BaSr(O2)2 (No. 65)
functional: ML-DFT-HSE06
ε_inf: 3.10

Cu2O(SeO4) (No. 12)
functional: ML-r2SCAN and HSE06
ε_inf: 3.50